Properties predicted by machine learning for real and hypothetical materials:

With ML-HSE, we obtain for Y8TaMn2Al2Se8 [No. 2] an estimated E_gap of 0.00 eV.
Calculations on ScF3 [Cc] with ML-HSE yield an estimated E_gap of 8.94 eV.
With ML-HSE, we obtain for Cu2ScH8 [No. 12] an estimated E_gap of 0.00 eV.
Calculations on Bi2CdTe4 [No. 166] with ML-HSE yield an estimated E_gap of 0.80 eV.